Rough figures, taken from calculations and perturbed at random

Ta in place of one Hf atom in HfO2 (space group Pca21) was studied in approximate HSE06 (remark: some electrons of Ta_Hf(-3) may be the host's own), where its -1/-3 thermodynamic level (from VBM) equals 5.26 eV.